formula	symmetry	theory	density [g/cm³]
Pa2AmO6	P-3m1	ML-r2SCAN+U	10.8